# Predictions of a model fitted to DFT for real and hypothetical materials

According to ML-r2SCAN with spin–orbit coupling, RbPb(BF4)3 (Cm) has a conduction spin splitting of 57.8 meV.